Machine-learning estimates, not calculations

hexagonal La (0001) on a Si (110) substrate by ML-r²SCAN+rVV10 (remark: this method failed a lab check: work of separation) → ideal work of separation (W_sep) 2.93 J/m²
Hf2Ge (211) on a ThNi2 (0001) substrate by ML-r²SCAN+rVV10 → ideal work of separation (W_sep) 4.27 J/m²
Nb2Se (001) on a BaTe2 (100) substrate by ML-r²SCAN+rVV10 (remark: this method failed a lab check: work of separation) → ideal work of separation (W_sep) 0.82 J/m²
P63/mmc Nd(0001) on P3121 IrGe4(0001) by ML-r²SCAN+rVV10 → ideal work of separation (W_sep) 3.09 J/m²